crystal & space group & case & theory & remark & result \\
\hline
amorphous SiO2/HfO2 with an oxide layer of 75% Mo and 25% P & - & - & ML-r2SCAN meta-GGA & a learned potential made the glass; this method failed a lab check; the HfO2 is largely crystalline & change in threshold voltage -0.29 V \\
Al1 Ti1 V8 Zr2 & P1, No. 1 & - & ML-r2SCAN meta-GGA & - & B$_0$ 122 GPa \\
Ga2 Sb1 Sr5 & I4/mcm, No. 140 & (1 0 1) surface plane & ML-DFT (PBEsol) & - & surface energy σ 0.6 J m⁻² \\
Pb3 Pd2 Ti5 & R-3m, No. 166 & Ti vacancy diffusion, path: the easiest & ML-r2SCAN on a learned potential's paths & - & activation barrier for hopping 1.0 eV \\